Properties predicted by machine learning for real and hypothetical materials (not calculations).

| formula | space group | theory | plasma frequency [eV] |
|---|---|---|---|
| Ni2V9Sn6 | P-62m | ML-r2SCAN | 1.5 |
| Mn-Zr-Ta compound MnZrTa₂ | I4/mmm | ML-r2SCAN | 4.2 |
| Ti5HfZn4 | Amm2 | ML-r2SCAN | 2.2 |
| La₁₀Gd₄O₃ (lanthanum gadolinium oxide) | I4/mmm | ML-r2SCAN | 2.5 |
| Ca-Cu-Al compound Ca₂Cu₅Al₅ | Pmmm | ML-r2SCAN | 5.2 |
| Ba₂Cu₃InSb₄ (barium copper indium antimonide) | P4̄m2 | ML-r2SCAN | 4.3 |
| VCu₄As₂ (vanadium copper arsenide) | R3̄m | ML-r2SCAN | 3.0 |
| Ca2NiO3Br | P-3m1 | ML-r2SCAN+U | 1.0 |
| FeTaNb₂Se₁₀ (iron tantalum niobium selenide) | Pm | ML-r2SCAN+rVV10 | 1.6 |
| Sr2GdMg4Si2Bi2 | I4mm | ML-r2SCAN | 2.1 |
| YLaNiPd | F-43m | ML-r2SCAN | 5.1 |
| Mg-Pd-In compound Mg₁₁Pd₄In₉ | Cmmm | ML-r2SCAN | 5.4 |
| Y-Ir-Sn compound Y₂Ir₂Sn | Pnnm | ML-r2SCAN | 3.1 |
| Ni3Ga2In8 | Cmmm | ML-r2SCAN | 5.4 |
| Ti₂MnCo₅B₂ (titanium manganese cobalt boride) | P4/mbm | ML-r2SCAN | 2.4 |
| Y₄HgAs₄Pt₃ | Cmmm | ML-r2SCAN | 2.9 |